Q: What does ML-r2SCAN+rVV10 give for a film of KMgF3(100) on rhombohedral Ga2O3(01-12) (remark: this method failed a lab check)?
A: The interfacial work of separation is 1.4 J m-2.

Task: estimate the ML-r2SCAN+rVV10 result for a film of 1T'-MoTe2(001) on NbAs2(001) (remark: this method failed a lab check).
Answer: interfacial work of separation 1.3 J m-2